# Surrogate-model predictions for materials that may not exist

trigonal K3Li(SeO4)2(11-20) surface [P-3m1], from the bulk band edges | ML-hybrid DFT (HSE06) | IP 8.33 eV
warwickite-type MgScBO4(100) surface, from the bulk band edges | ML-DFT (r2SCAN) | IP 5.27 eV
rhombohedral InAsO3(10-14) surface [R-3], from the bulk band edges | ML-r2SCAN+rVV10 | IP 6.65 eV
orthorhombic Li2MnThO4(120) surface [Pmn2_1], from the bulk band edges | ML-hybrid DFT (HSE06) | IP 4.44 eV
Pb2HfO4 [I4/mmm], (001) surface, from the bulk band edges | ML-hybrid DFT (HSE06) | IP 5.01 eV
trigonal FeAu2CrS4(01-11) surface [P-3m1], from the bulk band edges | ML-hybrid DFT (HSE06) | IP 5.86 eV
triclinic Cs2PrBBr4Cl3(102) surface [P-1], from the bulk band edges | ML-r2SCAN+rVV10 (remark: 4f levels left out) | IP 5.14 eV
tetragonal CdZn4O5(100) surface [I-4m2], from the bulk band edges | ML-hybrid DFT (HSE06) | IP 6.69 eV